According to ML-r2SCAN+rVV10, LiCoO2(10-14)/AgScSe2(0001), coincidence cell 2 (remark: this method failed a lab check) has a work of separation of 0.9 J/m². At the ML-r2SCAN meta-GGA level, the YNb3O6(0001) surface (space group R-3c, #167) shows an ionization potential of 2.7 eV. According to ML-r2SCAN meta-GGA, Hf2ZrNi2Pt2As4 (space group Pm, #6) has a plasma frequency of 1.1 eV. According to ML-DFT (PBEsol), SrCaRu2Si4 (space group Pm, #6) has a predicted band gap of 0.0 eV. According to ML-r2SCAN+D4, KPtPaSe3 (space group Cmcm, #63) (temperature: 300) has a mean lattice thermal conductivity with one isotope of each element at 300 K by the Boltzmann equation in r2SCAN of 1.1 W/(m K). According to ML-r2SCAN meta-GGA, CsSnH3 (space group R3m, #160) has an electronic permittivity by r2SCAN of 4.4. At the ML-r2SCAN with HSE06 band edges level, the V_Be defect in Be5O2N2 (space group P63/mmc, #194) (at the allowed chemical potentials that minimize its formation energy) (remark: further charges may be stable) shows a formation energy with Fermi level in mid gap of 0.9 eV. According to ML-r2SCAN+rVV10 with HSE06 band edges, a Ta2Te3(20-1)/InGaO3(11-20) stack (remark: this method failed a lab check) has an electron barrier of 1.3 eV. At the ML-r2SCAN meta-GGA level, the ThSc2(301) surface (space group I4/mmm, #139) shows a surface energy of 1.2 J/m². At the ML-r2SCAN+rVV10 level, amorphous C0.8Si0.13H0.07 (density 2.680 g/cm³) (remark: a learned potential made the glass) shows a formation energy of 0.5 eV/atom. According to ML-r2SCAN with HSE06 band edges, the V_Ac defect in Rb3Ac2AuS4 (space group P21/c, #14) (at the allowed chemical potentials that minimize its formation energy) (remark: further charges may be stable) has a formation energy with Fermi level in mid gap of 2.1 eV. At the ML-r2SCAN meta-GGA level, Ti12Cu3Ru (space group P4, #75) shows a shear modulus of 52 GPa. At the ML-r2SCAN+rVV10 level, amorphous As12S16Te72 (remark: a learned potential made the glass) shows a Young's modulus of 19 GPa. At the ML-r2SCAN+rVV10 with HSE06 band edges level, a vanadium atom occupying a Mo lattice site in MoSe2 (space group P63/mmc, #194) (at the allowed chemical potentials that minimize its formation energy) (remark: further charges may be stable) shows a formation energy with Fermi level in mid gap of -0.2 eV. At the ML-r2SCAN+rVV10 level, LiBr(110)/RbAu(110) (remark: this method failed a lab check) shows a work of separation of 0.5 J/m². According to ML-r2SCAN+rVV10 with HSE06 band edges, a Cu3Au(111) contact to GaSe monolayer (remark: this method failed a lab check) has an electron barrier of 0.8 eV.